Machine-learning estimates for materials that may not exist (not calculations):

Calculations on amorphous titanium lanthanum tantalum oxide (Ti0.5La0.37Ta0.13O1.88) with ML-r2SCAN+rVV10 (remark: a learned potential made the glass) yield a mass density of 5.58 g/cm^3.
With ML-r2SCAN, we obtain for the (120) facet of Ge3Se4 [Pbam] a specific surface energy of 0.10 J/m².
With ML-HSE06 + SOC, we obtain for the junction between Ga0.5625In0.4375As and InP0.8125As0.1875 grown on InAs(001) (remark: this method failed a lab check) a barrier height for holes going from In0.4375Ga0.5625As to InAs0.1875P0.8125 of 0.37 eV.
With an ML model of a dielectric-dependent hybrid + SOC, we obtain for the junction between BiLuO3 and LaScO3 grown on PbTiO3(001) (remark: this method failed a lab check) a barrier height for electrons going from BiLuO3 to LaScO3 of 1.57 eV.
With ML-r2SCAN, we obtain for the (001) surface of Sc5SiTe5 [C2/m] a specific surface energy of 0.49 J/m².
Calculations on Li16Ta15NbO48 [Cm] with ML-r2SCANh yield an estimated Eg of 4.41 eV.
With ML-r2SCAN+rVV10, we obtain for the (010) surface of BTi4Ta2Br12 [P-1] a specific surface energy of 0.20 J/m².
With ML-r2SCAN+rVV10, we obtain for thorium oxysulfide (ThOS) [I4/mmm] a modulus of elasticity in shear of 74 GPa.
Calculations on Mo(110) deposited on paratellurite-structured TeO2(101) with ML-r2SCAN+rVV10 with HSE06 band edges yield an electron barrier height of 1.77 eV.
Calculations on amorphous Si17.6Hf10.7Al10O42N19.7 with ML-r2SCAN with HSE06's shift (remark: a learned potential made the glass; this method failed a lab check) yield an estimated optical gap E_opt from Tauc extrapolation of 4.43 eV.
Calculations on the (001) facet of stannite-type CZTS with ML-r2SCAN+rVV10 yield an ionisation energy of 5.02 eV.
With ML-r2SCAN with HSE06 band edges, we obtain for ScGa in contact with GaN(10-10) (remark: this method failed a lab check) an electron barrier height of 0.83 eV.
With ML-r2SCAN+rVV10, we obtain for amorphous Al44.9O30.9N24.3 (remark: a learned potential made the glass) a mass density of 3.08 g/cm^3.
Calculations on the Zr3La/amorphous ZrO2 interface with ML-r2SCAN (remark: a learned potential made the glass; this method failed a lab check) yield an EWF of 3.61 eV.
Calculations on C20H44Li2N4 [P-1] with ML-r2SCAN+rVV10 yield an average electron effective mass of 2.9 m_e.
Calculations on CoSi3 on amorphous ZrO2 with 4.5 O/nm² between them with ML-r2SCAN (remark: a learned potential made the glass; this method failed a lab check) yield an EWF of 3.94 eV.
Calculations on RbPbPO4 [P-3] with ML-r2SCAN yield a static dielectric constant ε0 of 10.3.
With ML-r2SCAN, we obtain for the (011) facet of Sc3Pt4In4 [Immm] a workfunction of 4.00 eV.
Calculations on a neutral Ti vacancy in Ti6Ga2C [P-3m1] (Ti-rich) with ML-r2SCAN yield an E_f of 2.14 eV.
With ML-r2SCAN, we obtain for Pt5P [R32] an intrinsic resistivity at 300 K of 39.0 uOhm cm.
Calculations on the (112) surface of ZrAg3 [I4/mmm] with ML-RPBE yield a RPBE-calculated adsorption energy E_ads for CO of -1.48 eV.
Calculations on the junction between Ag0.5K0.5NbO3 and NaSbO3 grown on BiYO3(001) with an ML model of a dielectric-dependent hybrid + SOC (remark: this method failed a lab check) yield a barrier height for electrons going from K0.5Ag0.5NbO3 to NaSbO3 of -0.94 eV.
With ML-r2SCAN+rVV10, we obtain for Cd(0001) deposited on scheelite-structured BaWO4(101) (remark: this method failed a lab check) an ideal work of separation (W_sep) of 0.41 J/m².
With ML-r2SCAN, we obtain for YSc3Se6 [P21/m] a hole effective mass of 0.55 m_e.